Within ML-r2SCAN+rVV10 with HSE06 band edges, single-layer PbI2 contacted by Ta(110) (remark: this method failed a lab check) is found to have an n-type Schottky barrier of 1.12 eV.

single-layer GaSe contacted by Ir(110) was studied in ML-r2SCAN+rVV10 with HSE06 band edges (remark: this method failed a lab check), where its n-type Schottky barrier equals 0.99 eV.

Within ML-r2SCAN+rVV10 with HSE06 band edges, single-layer α-In2Se3 (tetrahedral In down) contacted by MoSi2(110) (remark: this method failed a lab check) is found to have an n-type Schottky barrier of 0.15 eV.

Within ML-r2SCAN+rVV10 with HSE06 band edges, single-layer PdSe2 contacted by TiTe2 (remark: this method failed a lab check) is found to have an n-type Schottky barrier of 1.28 eV.

monolayer GaTe on Ni(111) was studied in ML-r2SCAN+rVV10 with HSE06 band edges (remark: this method failed a lab check), where its n-type Schottky barrier equals 0.70 eV.

single-layer arsenene contacted by Ru(10-10) was studied in ML-r2SCAN+rVV10 with HSE06 band edges (remark: this method failed a lab check), where its n-type Schottky barrier equals 0.96 eV.

monolayer TiS3 on As(0001) was studied in ML-r2SCAN+rVV10 with HSE06 band edges (remark: this method failed a lab check), where its n-type Schottky barrier equals 0.28 eV.

Within ML-r2SCAN+rVV10 with HSE06 band edges, single-layer PtS2 contacted by Ag(100) (remark: this method failed a lab check) is found to have an n-type Schottky barrier of 0.82 eV.